Values estimated by a neural network for real and hypothetical materials

formula	symmetry	system	method	remark	result
MoY3C2N2	R-3m	-	ML-DFT-r2SCAN	-	room-temperature resistivity 78 μΩ cm
Al0.5625Ga0.4375As0.4375Sb0.5625/AlSb on GaSb(001)	-	-	ML-HSE06 + SOC	this method failed a lab check	VBO (Al0.5625Ga0.4375As0.4375Sb0.5625 relative to AlSb) 0.07 eV
CaMnNBr	Pmmn	-	ML-DFT-r2SCAN	-	bulk elastic modulus 42.6 GPa
barium orthotellurate	Fm-3m, no. 225	Vac_Te migration, ion charge: 2, path: the easiest	ML-r2SCAN on a learned potential's paths	-	migration energy ΔEm 2.54 eV